Machine-learning estimates, not calculations

ML-estimated r²SCAN+rVV10 gives the interface between Al(111) and NbC(110) (remark: this method has passed no lab check, and failed one on pairs that react) an interfacial cleavage energy of 3.39 J/m2.
ML-estimated r²SCAN+rVV10 gives a bcc W(111)/Co$_{2}$MnAl(111) stack a work of separation (WoS) of 5.74 J/m2.
ML-estimated r²SCAN+rVV10 gives a SrHg(110)/W$_{5}$Si$_{3}$(110) stack a work of separation (WoS) of 2.06 J/m2.
ML-estimated r²SCAN+rVV10 predicts that a Nb$_{5}$Si$_{3}$(100)/In(110) stack has a work of separation (WoS) of 2.58 J/m2.
ML-estimated r²SCAN+rVV10 gives a bcc W(110)/ZrCoBi(110) stack (remark: this method failed a lab check: work of separation) a work of separation (WoS) of 4.07 J/m2.
ML-estimated r²SCAN+rVV10 predicts that Pnnm CaCl2(100) on Fm-3m PbSe(100) has a work of separation (WoS) of 0.37 J/m2.
ML-estimated r²SCAN+rVV10 predicts that Pm-3m TiRe(100) on P213 OsSi(110) (remark: this method failed a lab check: work of separation) has a work of separation (WoS) of 5.4 J/m2.
ML-estimated r²SCAN+rVV10 predicts that a Pt(111)/hexagonal CdSe(0001)B stack (remark: this method failed a lab check: work of separation) has a work of separation (WoS) of 2.06 J/m2.